Estimated by a model fitted to DFT

Cmcm NiB(111) on C2/m Ni3Sn4(001)
functional: surrogate r2SCAN+rVV10
work of separation W<sub>sep</sub>: 2.35 J/m2

K₂PtCl₄(001) grown on KI(100)
functional: surrogate r2SCAN+rVV10
work of separation W<sub>sep</sub>: 0.17 J/m2

I4/mcm Ir3Si(101) on R-3m Pt2Te3(0001)
functional: surrogate r2SCAN+rVV10
work of separation W<sub>sep</sub>: 1.7 J/m2

Pm-3m ThRh3(100) on Pnma SrHfO3(101)
functional: surrogate r2SCAN+rVV10
remark: this method failed a lab check: work of separation
work of separation W<sub>sep</sub>: 2.42 J/m2

trigonal CaMg<sub>2</sub>As<sub>2</sub>(0001)/rhombohedral YOF(0001) stack
functional: surrogate r2SCAN+rVV10
work of separation W<sub>sep</sub>: 0.47 J/m2

trigonal BaZnO<sub>2</sub>(10-10)/trigonal SnSe<sub>2</sub>(0001) stack
functional: surrogate r2SCAN+rVV10
work of separation W<sub>sep</sub>: 0.37 J/m2

pyrite-type PdSb<sub>2</sub>(110)/CsCl-type NdZn(100) stack
functional: surrogate r2SCAN+rVV10
work of separation W<sub>sep</sub>: 2.5 J/m2

trigonal Si<sub>3</sub>N<sub>4</sub>(10-10)/rhombohedral Ba<sub>3</sub>As<sub>2</sub>O<sub>8</sub>(01-12) stack
functional: surrogate r2SCAN+rVV10
work of separation W<sub>sep</sub>: 2.23 J/m2

rhombohedral PdCoO<sub>2</sub>(01-12)/hexagonal InN(11-20) stack
functional: surrogate r2SCAN+rVV10
remark: this method failed a lab check: work of separation
work of separation W<sub>sep</sub>: 1.73 J/m2

Cd(0001) on Ti-ended TiB2(0001) (aluminium diboride structure)
functional: surrogate r2SCAN+rVV10
remark: this method has passed no lab check, and failed one on pairs that react
work of separation W<sub>sep</sub>: 3.21 J/m2

rock-salt CdO(100)/antifluorite Li<sub>2</sub>O(111) stack
functional: surrogate r2SCAN+rVV10
work of separation W<sub>sep</sub>: 0.62 J/m2

tetragonal NbAs(101)/tetragonal Nb<sub>3</sub>Si<sub>2</sub>(110) stack
functional: surrogate r2SCAN+rVV10
work of separation W<sub>sep</sub>: 3.63 J/m2

cubic CaF<sub>2</sub>(110)/monoclinic Cu<sub>2</sub>GeSe<sub>3</sub>(010) stack
functional: surrogate r2SCAN+rVV10
work of separation W<sub>sep</sub>: 0.67 J/m2

orthorhombic Gd<sub>3</sub>NbO<sub>7</sub>(010)/cubic NaF(100) stack
functional: surrogate r2SCAN+rVV10
work of separation W<sub>sep</sub>: 0.61 J/m2

NiAs-type RhTe(10-10)/trigonal Zr<sub>5</sub>Te<sub>6</sub>(11-20) stack
functional: surrogate r2SCAN+rVV10
work of separation W<sub>sep</sub>: 1.31 J/m2

NaCl-type LaBi(100)/tetragonal FeF<sub>2</sub>(001) stack
functional: surrogate r2SCAN+rVV10
remark: this method failed a lab check: work of separation
work of separation W<sub>sep</sub>: 1.81 J/m2

bcc Mo(110)/monoclinic Pt<sub>5</sub>Se<sub>4</sub>(001) stack
functional: surrogate r2SCAN+rVV10
work of separation W<sub>sep</sub>: 2.93 J/m2

Pd(111) on a rock salt-structured LiCl(001) substrate
functional: surrogate r2SCAN+rVV10
remark: this method failed a lab check: a work of adhesion's change between two substrates
work of separation W<sub>sep</sub>: 0.58 J/m2

η′-Cu<sub>6</sub>Sn<sub>5</sub>(110)/L12 ScRh<sub>3</sub>(110) stack
functional: surrogate r2SCAN+rVV10
work of separation W<sub>sep</sub>: 3.61 J/m2

P4/mbm Ta3B2(111) on P-421m BaTe3(100)
functional: surrogate r2SCAN+rVV10
remark: this method failed a lab check: work of separation
work of separation W<sub>sep</sub>: 2.57 J/m2

Im-3m Cr(111) on P42/mnm MoO2(101)
functional: surrogate r2SCAN+rVV10
work of separation W<sub>sep</sub>: 3.23 J/m2

tetragonal CoGa<sub>3</sub>(100)/fcc Pt(111) stack
functional: surrogate r2SCAN+rVV10
work of separation W<sub>sep</sub>: 3.77 J/m2

Fm-3m La(100) on Pm-3m TiRe(111)
functional: surrogate r2SCAN+rVV10
work of separation W<sub>sep</sub>: 3.8 J/m2

La(111) on a rock salt-structured NbC(001) substrate
functional: surrogate r2SCAN+rVV10
remark: this method has passed no lab check, and failed one on pairs that react
work of separation W<sub>sep</sub>: 2.46 J/m2

Pm-3m TmTl(111) on P63/mmc Tc(0001)
functional: surrogate r2SCAN+rVV10
work of separation W<sub>sep</sub>: 3.04 J/m2

Pm-3m Pd3Sn(100) on Pm-3m Ti3AlC(100)
functional: surrogate r2SCAN+rVV10
work of separation W<sub>sep</sub>: 4.86 J/m2

cubic Laves phase YNi<sub>2</sub>(100)/tetragonal HfO<sub>2</sub>(001) stack
functional: surrogate r2SCAN+rVV10
remark: this method failed a lab check: work of separation
work of separation W<sub>sep</sub>: 2.35 J/m2

tetragonal Zr<sub>3</sub>Si(100)/tetragonal Ba<sub>4</sub>Sb<sub>2</sub>O(001) stack
functional: surrogate r2SCAN+rVV10
remark: this method failed a lab check: work of separation
work of separation W<sub>sep</sub>: 1.46 J/m2

cubic LaSn<sub>3</sub>(111)/hexagonal WC(11-20) stack
functional: surrogate r2SCAN+rVV10
work of separation W<sub>sep</sub>: 2.78 J/m2

tetragonal HfH<sub>2</sub>(101)/CdSb-type ZnAs(001) stack
functional: surrogate r2SCAN+rVV10
remark: this method failed a lab check: work of separation
work of separation W<sub>sep</sub>: 1.54 J/m2

η′-Cu<sub>6</sub>Sn<sub>5</sub>(100)/cubic GaAs(110) stack
functional: surrogate r2SCAN+rVV10
remark: this method failed a lab check: work of separation
work of separation W<sub>sep</sub>: 1.09 J/m2

hexagonal Zr(10-10)/hexagonal MoC(10-10) stack
functional: surrogate r2SCAN+rVV10
work of separation W<sub>sep</sub>: 5.39 J/m2